These calculated values have been blurred a little, so none is exact

Q: What does approximate DFT-HSE06 give for In on Hf's site next to Si on Hf's site in monoclinic HfO2 in P21/c (remark: some electrons of In_Hf–Si_Hf(-2) may be the host's own; some electrons of In_Hf–Si_Hf(-3) may be the host's own)?
A: The (-2/-3) charge transition level below the CBM is 0.68 eV.

Task: estimate the approximate DFT-HSE06 result for the scandium-vacancy pair (Sc_{Hf}–V_{O}) in HZO (HfZrO4) in Pc, no. 7 (ordered mixed crystal).
Answer: (+2/+1) charge transition level below the CBM 5.09 eV

Q: What does approximate DFT-HSE06 give for Fe on Ga's site next to interstitial H in beta-Ga2O3 in C2/m?
A: The (+1/0) charge transition level below the CBM is 1.29 eV.

Task: estimate the approximate DFT-HSE06 result for the magnesium-manganese pair (Mg_{Ga}–Mn_{Ga}) in wurtzite gallium nitride in P6_3mc, no. 186.
Answer: (-1/-2) charge transition level below the CBM 1.51 eV